Estimated by a model fitted to DFT

1. 2H-tungsten disulfide (#194), Te–Y complex (Te_S–Y_W): surrogate HSE06 hybrid DFT binding energy (positive if they attract) (Fermi level at mid-gap) 0.07 eV
2. monoclinic hafnium oxide (#14), P–Zr complex (P_Hf–Zr_Hf): ML-predicted HSE06 hybrid DFT (remark: shallow levels aren't counted) transition level above valence band (+1/-1) 4.04 eV
3. rutile germanium dioxide, As_i diffusion, net charge +5: ML-estimated r2SCAN meta-GGA migration barrier 1.28 eV
4. indium phosphide, Be–Ga complex (Be_In–Ga_P): ML-HSE06 hybrid DFT (remark: shallow levels aren't counted) transition level above valence band (-1/-2) 1.29 eV
5. ordered ferroelectric Hf0.5Zr0.5O2, Se_i diffusion, net charge 0: ML-predicted r2SCAN meta-GGA migration barrier 0.91 eV
6. monoclinic ZrO2 (P21/c), W on Zr's site next to interstitial N: ML-estimated HSE06 hybrid DFT binding energy (positive if they attract) (W_Zr(0) + N_i(-1) → W_Zr–N_i(-1)) 1.01 eV
7. CaF2 (Fm-3m), As on Ca's site next to Ge on Ca's site: ML-HSE06 hybrid DFT (remark: shallow levels aren't counted) transition level above valence band (-3/-5) 8.44 eV
8. CuAu-I ordered In0.5Ga0.5As, Nb–vacancy complex (Nb_Ga–V_As), ordered alloy structure: ML-estimated HSE06 hybrid DFT (remark: shallow levels aren't counted) transition level above valence band (+1/0) 0.59 eV
9. zircon-type ZrSiO4, Ag–Ti complex (Ag_Si–Ti_Zr): surrogate HSE06 hybrid DFT (remark: shallow levels aren't counted) transition level above valence band (-2/-3) 2.8 eV
10. bixbyite indium oxide (#206), Be–F complex (Be_In–F_i): ML-predicted HSE06 hybrid DFT binding energy (positive if they attract) (between neutral defects) 0.97 eV
11. tetragonal strontium titanate, I_i diffusion, singly positive: estimated r2SCAN meta-GGA migration barrier 1.34 eV
12. bulk 2H-tungsten diselenide, Ca_i diffusion, doubly positive: ML-r2SCAN meta-GGA migration barrier 1.4 eV
13. TiO2 (P42/mnm), Zr migration by the interstitial mechanism, rutile, charge +2: ML-predicted r2SCAN meta-GGA migration barrier 1.66 eV
14. zinc-blende ZnS (F-43m), interstitial C next to interstitial H: ML-HSE06 hybrid DFT binding energy (positive if they attract) (C_i(0) + H_i(+1) → C_i–H_i(+1)) 1.33 eV
15. 4H-silicon carbide (#186), La–F complex (La_C–F_i): estimated HSE06 hybrid DFT binding energy (positive if they attract) (La_C(+2) + F_i(-1) → La_C–F_i(+1)) 2.3 eV
16. cubic diamond (carbon), N–Cl complex (N_C–Cl_i): ML-HSE06 hybrid DFT binding energy (positive if they attract) (N_C(0) + Cl_i(-1) → N_C–Cl_i(-1)) 2.95 eV